Estimates, from a fitted model

For each compound: ML-estimated band gap [electron-volts]; ML-estimated total thermal conductivity [W/(m K)]; ML-estimated θ_D [K]
VRbBr2O8 2.76 1.08 234
Li0.99Zn0.01F [No. 225] 12.26 11.5 691
CuGa0.29In0.71Te2 [No. 122] 1.06 3.33 203
Mo2Al3Yb2LaO13 1.84 3.59 519
PrCrTe0.96Se0.04O6 2.75 4.02 446
AlMgAgSe3 2.80 0.66 220
Bi2SrSe4 0.60 0.76 183
InZn5GaS8 3.07 4.18 308
AgYSrO3 3.52 2.54 333
HgMnTe2 0.82 1.21 145
Mg3LaLiTe4S 2.09 1.01 226
AlLa4SbS9 2.30 0.80 274
Mg0.73Zn0.27O 5.62 9.1 760
Tl2HgSiO4 2.83 1.01 173
CdNaS2 2.31 1.48 263
Na0.01Li2.99N 2.23 6.3 667
Ga4MgSb4S 0.99 4.34 261
Ga0.6In0.4As0.71P0.29 1.30 5.9 305
SnAu2S2 1.22 1.34 159
K2BaGeSe4 2.77 0.96 183
Cd0.3Zn0.45In2.1Ag0.2Te4 0.97 0.98 170
Fe2KSbO5 1.91 3.36 399
Na0.5GePb1.75S2Se2 1.65 0.465 178
WSe1.3Te0.7 1.32 12.8 202